formula & functional & remark & valence band offset of the film with respect to the substrate [eV] \\
\hline
Rb$_2$PbCl$_6$(111)/SnS$_2$(0001) heterojunction & ML-r2SCAN+rVV10 with HSE06 band edges & - & -0.54 \\
PaOBr$_3$(001)/Si(110) heterojunction, fit 4 & ML-r2SCAN+rVV10 with HSE06 band edges & - & -1.72 \\
Fm-3m CsF(100) on Pn-3m Cu2O(110) & ML-r2SCAN+rVV10 with HSE06 band edges & - & -3.84 \\
Fm-3m LiF(100) on P-3m1 La2O2Se(01-11) & ML-r2SCAN+rVV10 with HSE06 band edges & - & -4.70 \\
CsF(100)/MgGeP$_2$(001) heterojunction & ML-r2SCAN+rVV10 with HSE06 band edges & - & -2.78 \\
SrCuAs(0001)/BaSnO$_3$(110) heterojunction, fit 4 & ML-r2SCAN+rVV10 with HSE06 band edges & - & 3.26 \\
HfS$_2$(0001)/YNiBi(110) heterojunction & ML-r2SCAN+rVV10 with HSE06 band edges & - & -1.51 \\
CaF$_2$(110)/TmNiSb(110) heterojunction, fit 2 & ML-r2SCAN+rVV10 with HSE06 band edges & 4f levels left out & -7.01 \\
Ca$_3$VN$_3$(001)/InP(110) heterojunction & ML-r2SCAN+rVV10 with HSE06 band edges & - & 0.04 \\
Fm-3m HfO2(111) on Immm RbO(011), fit 2 & ML-r2SCAN+rVV10 with HSE06 band edges & - & -4.37 \\
SnO$_2$(100)/ScNbO$_4$(010) heterojunction & ML-r2SCAN+rVV10 with HSE06 band edges & - & -0.23 \\
CaSe(100)/CdSnAs$_2$(110) heterojunction, fit 2 & ML-r2SCAN+rVV10 with HSE06 band edges & - & -0.84 \\
KZnF$_3$(110)/CdZnTe$_2$(100) [zincblende (110)] heterojunction & ML-r2SCAN+rVV10 with HSE06 band edges & - & -3.78 \\
BaSrTi$_2$O$_6$(110) [perovskite (100)]/Y$_6$WO$_{12}$(01-12) heterojunction & ML-r2SCAN+rVV10 with HSE06 band edges & - & 0.22 \\
ZnSe$_2$(110)/Ba$_2$PbO$_4$(110) heterojunction, fit 2 & ML-r2SCAN+rVV10 with HSE06 band edges & - & 1.70 \\
CaO(100)/WS$_2$(0001) heterojunction & ML-r2SCAN+rVV10 with HSE06 band edges & - & -0.09 \\